Approximate values from a learned model for real and hypothetical materials.

According to ML-r2SCAN meta-GGA, Se2Te3O7 [No. 2] (at 300 K) has a frequency below which phonons contribute 90% of κL of 185 cm⁻¹.
According to ML-r2SCAN meta-GGA, Ca2Mg3Cd5Si6Ge4P20 [No. 82] (at 300 K) has a frequency below which phonons contribute 90% of κL of 115 cm⁻¹.
At the ML-r2SCAN meta-GGA level, La2SeSF2 [No. 99] (at 300 K) shows a frequency below which phonons contribute 90% of κL of 155 cm⁻¹.
According to ML-r²SCAN+U, RaMo3O6(PO4)2 [P21/m] (at 300 K) has a frequency below which phonons contribute 90% of κL of 287 cm⁻¹.
At the ML-r2SCAN meta-GGA level, BaCu2(LaO3)2 [No. 121] (at 300 K) shows a frequency below which phonons contribute 90% of κL of 282 cm⁻¹.
According to ML-r²SCAN+rVV10, In2TeSe4 [I4/m] (at 300 K) has a frequency below which phonons contribute 90% of κL of 79 cm⁻¹.
At the ML-r²SCAN+U level, YDyO4 [No. 141] (at 300 K) shows a frequency below which phonons contribute 90% of κL of 212 cm⁻¹.
At the ML-r²SCAN+rVV10 level, olivine Tm2ZnS4 (at 300 K) shows a frequency below which phonons contribute 90% of κL of 78 cm⁻¹.